Estimated by a model fitted to DFT

[ML-predicted HSE06 hybrid DFT] hafnon (hafnium silicate), silver replacing hafnium complexed with aluminum replacing silicon (Ag_Hf–Al_Si): complex binding energy for Fermi energy at mid-gap (energy cost of separating the pair) = -0.96 eV
[ML-estimated HSE06 hybrid DFT] aluminum nitride (AlN), lithium replacing aluminum complexed with selenium replacing nitrogen (Li_Al–Se_N): complex binding energy for Fermi energy at mid-gap (energy cost of separating the pair) = 2.01 eV